Estimated by a model fitted to DFT

estimated r2SCAN+rVV10 predicts that Im-3m W(100) on Fm-3m Pt(110) has a work of separation of 6.03 J/m².
estimated r2SCAN+rVV10 predicts that Pd(111) on a M′-fergusonite-type YTaO<sub>4</sub>(−111) substrate (remark: this method failed a lab check: a work of adhesion's change between two substrates) has a work of separation of 1.12 J/m².